Surrogate-model predictions

[ML-HSE06] h-BN, boron antisite on the nitrogen site complexed with vanadium in an interstitial position: binding energy (positive if they attract) (B_N(0) + vanadium_i(+2) → B_N–vanadium_i(+2)) = 1.92 eV
[estimated HSE06] bixbyite Y2O3, complex of Na replacing an Y atom and an Y vacancy (remark: shallow levels aren't counted): CBM-referenced depth of ε(0/-1) = 4.32 eV
[ML-HSE06] wurtzite BeO (space group No. 186), interstitial vanadium diffusion, net charge 0: migration barrier = 1.44 eV
[ML-estimated HSE06] monoclinic HfO2 (space group P21/c), N_i defect and substitutional Na on the Hf site on neighbouring sites (remark: shallow levels aren't counted): transition level above valence band (0/-1) = 1.87 eV
[ML-estimated HSE06] rutile SnO2, complex of tellurium at an oxygen site and an extra, interstitial hydrogen atom (remark: shallow levels aren't counted): E(+3/+1) − E_VBM = 0.87 eV
[ML-DFT-HSE06] alpha-Al2O3, pair made of a Co interstitial and a vanadium interstitial: binding energy of the complex (Fermi level at the conduction band minimum, positive if bound) = 1.13 eV
[ML-HSE06] cuprite Cu2O, single Mo atom replacing Cu paired with Al on the Cu sublattice at nearest-neighbour distance: pair binding energy at total charge +1 = 0.13 eV
[estimated HSE06] 2H-WSe2, Ti occupying one W site immediately neighbouring the F interstitial: binding energy for E_F pinned at mid-gap = -0.25 eV
[estimated HSE06] 4H-SiC, Zn replacing a C atom next to an extra, interstitial N atom (remark: shallow levels aren't counted): position of the +3/+2 level above the VBM = 0.08 eV
[ML-HSE06] wurtzite AlN (space group P63mc), Ta on Al's site next to a vacancy of Al: binding energy (positive if they attract) (between neutral defects) = 6.37 eV
[ML-HSE06] alpha-quartz SiO2 (space group P3221), B_Si substitutional defect adjacent to a single Nb atom replacing Si: charge-conserving binding energy for B_Si(-1) + Nb_Si(0) → B_Si–Nb_Si(-1) = 0.47 eV
[surrogate HSE06] germanium, Al_Ge-Te_Ge pair: binding energy (positive if they attract) (between neutral defects) = 1.59 eV
[ML-predicted HSE06] Hf0.5Zr0.5O2 in hafnia's polar orthorhombic form, with Hf and Zr in alternate (001) planes, Ta replacing a Hf atom beside a Na atom occupying a Hf site: complex binding energy for total charge -6 = -1.02 eV
[ML-HSE06] ZnTe (space group F-43m), migration of interstitial W, zinc-blende, charge +2: energy barrier for diffusion (excluding formation) = 1.33 eV
[ML-HSE06] monoclinic ZrO2, Mg on Zr's site next to W on Zr's site (remark: shallow levels aren't counted): position of the -2/-3 level above the VBM = 5.16 eV
[ML-predicted HSE06] Si2N2O (space group Cmc21), O on N's site next to Y on Si's site: charge-conserving binding energy for O_N(-1) + Y_Si(-1) → O_N–Y_Si(-2) = 0.43 eV